Task: estimate the ML-HSE06, on the structure from r2SCAN+U result for Cu2Ti2ZrO8 (C2/m, #12).
Answer: electronic contribution to the dielectric constant 4.74

Task: estimate the ML-HSE06 + spin-orbit coupling result for the GaAs–Zn0.5Mg0.5S0.875Se0.125 heterointerface on InAs(001) (remark: this method failed a lab check).
Answer: band offset VBM(first layer) − VBM(second layer) 1.59 eV

Task: estimate the ML model of a dielectric-dependent hybrid + spin-orbit coupling result for the LaInO3–BiScO3 heterointerface on BiSc0.75Lu0.25O3(001) (remark: this method failed a lab check).
Answer: band offset VBM(first layer) − VBM(second layer) -0.63 eV

Task: estimate the ML-r2SCAN+rVV10 with HSE06 band edges result for a La2Sn2O7 (100)/WS2 (0001) junction.
Answer: band offset VBM(film) − VBM(substrate) -0.59 eV

Q: What does ML-DFT-HSE06 give for Cu2BeHfS5 (Cmc2_1, #36)?
A: The estimated energy band gap is 0.04 eV.

Q: What does ML-DFT-r2SCAN give for Ba2GaTaO6 (Pbca, #61) (calculated at 300 K)?
A: The phonon thermal conductivity of the isotopically pure crystal is 4.6 W/(m·K).

Q: What does ML-r2SCAN with HSE06 band edges give for the Fe/diamond (110) interface (remark: this method failed a lab check)?
A: The electron barrier height is 4.14 eV.

Task: estimate the ML-r2SCAN+rVV10 with HSE06 band edges result for a CdBr2 (0001) [4H polytype]/CuAlS2 (101) junction.
Answer: band offset VBM(film) − VBM(substrate) -1.85 eV

Task: estimate the ML-DFT-r2SCAN result for Cs3Cu2AlSn2O8(100) surface (P422, #89).
Answer: surface formation energy 0.54 J/m²

Task: estimate the ML-DFT-r2SCAN result for HfGa3 on AlN(000-1).
Answer: interfacial energy γ 1.84 J/m²

Task: estimate the ML-r2SCAN+rVV10 with HSE06 band edges result for Fm-3m NiO(100) on Cm InGa3N4(010) [wurtzite (11-20)].
Answer: band offset VBM(film) − VBM(substrate) -0.49 eV

Q: What does ML-DFT-r2SCAN give for Sc3Rh4Al (R-3m, #166)?
A: The plasma frequency is 2.42 eV.

Task: estimate the ML model of the study of a defect (r2SCAN+rVV10, against HSE06's band edges) result for a substitutional Mn impurity at the Sn site (MnSn) in MgZnSn2As4 (I-4, #82) (remark: further charges may be stable).
Answer: E_form (mid-gap Fermi level, growth conditions favoring the defect) 1.26 eV

Task: estimate the ML-r2SCAN+rVV10 with HSE06 band edges result for I-42d ZnSnP2(100) on F-43m InP(110).
Answer: band offset VBM(film) − VBM(substrate) 0.23 eV

Q: What does ML-DFT-HSE06 give for Bi2ZrSnS6(20-1) surface (P2_1/m, #11) (from the bulk band edges)?
A: The ionisation energy is 5.42 eV.

Q: What does ML-r2SCAN with HSE06 band edges give for a substitutional W impurity at the Nb site (WNb) in gallium niobate (C2/m, #12) (remark: further charges may be stable)?
A: The transition level ε(0/+1) measured from the VBM is 4.07 eV.